| crystal | symmetry | case | theory | remark | result |
|---|---|---|---|---|---|
| tetragonal Pd₂Sn₄ScZr | I4/mmm, #139 | - | ML-r²SCAN | - | bulk modulus 99 GPa |
| tetragonal AlCuSiO₄ | P4₂22, #93 | - | ML-r²SCAN | - | predicted band gap 2.09 eV |
| NaBiO₃(0001) on cubic ZrO₂(111) | - | - | ML-r2SCAN+rVV10 with HSE06 band edges | - | valence offset (film less substrate) 0.29 eV |
| ZrIr₃/Si(100) interface | - | - | ML-r²SCAN | - | interface energy -0.20 J/m² |
| tetragonal Cu₇TaCa₂P₃ | I-4m2, #119 | - | ML-r²SCAN | - | plasma frequency 3.07 eV |
| tetragonal CdSiAs₂ | I-42d, #122 | Si_Cd + Cd_Si antisite pair, charge: 0 | ML-r2SCAN+rVV10 | - | energy to exchange two nearby atoms 1.84 eV |
| Na3Bi2ScSe6 | C2/m | temperature: 300 | ML-r2SCAN+rVV10 | - | mean lattice thermal conductivity with one isotope of each element at 300 K by the Boltzmann equation in r2SCAN 1.45 W/(m K) |
| WB₂/3C-SiC(100) interface | - | - | ML-r²SCAN | - | interface energy 2.07 J/m² |
| Cu(001)/CaZrO₃(001) interface | - | - | ML-r2SCAN+rVV10 with HSE06 band edges | - | electron barrier 1.81 eV |
| YRh3 | R-3m | - | ML-r²SCAN | without LO-TO splitting | highest zone-center phonon frequency 273 cm⁻¹ |
| Ga7AlO12 | P-1 | - | ML-r²SCAN | - | formation energy -2.24 eV per atom |
| amorphous 80.2ZnO-10.8In₂O₃-9Ga₂O₃ (mol%) | - | - | ML-r2SCAN+rVV10 | a learned potential made the glass | formation energy -1.66 eV/atom |